Estimated by a model fitted to DFT

With ML-estimated r2SCAN+rVV10, we obtain for Na2O(110) on a Mg2Si(110) substrate a work of separation of 1.14 J/m².
With ML-estimated r2SCAN+rVV10, we obtain for NbTe4(100) on a LaMg(110) substrate a work of separation of 1.95 J/m².
Calculations on P21/c Pd7Se2(10-1) on P21/m ZrS3(001) with ML-estimated r2SCAN+rVV10 (remark: this method failed a lab check: work of separation) yield a work of separation of 0.91 J/m².
With ML-estimated r2SCAN+rVV10, we obtain for P63/mmc Ho(0001) on Cmcm Hf3AlN(021) a work of separation of 3.2 J/m².
With ML-estimated r2SCAN+rVV10, we obtain for P21/m TaSe3(001) on P63/mmc Mg(10-10) a work of separation of 1.13 J/m².
Calculations on ZnIn2Se4(100) on a LaSF(001) substrate with ML-estimated r2SCAN+rVV10 yield a work of separation of 0.29 J/m².
Calculations on hexagonal C(0001) on a GaAsO4(0001) substrate with ML-estimated r2SCAN+rVV10 (remark: this method failed a lab check: work of separation) yield a work of separation of 0.35 J/m².
With ML-estimated r2SCAN+rVV10, we obtain for P-62m TaN(10-10) on I41/amd YPO4(110) (remark: this method failed a lab check: work of separation) a work of separation of 2.43 J/m².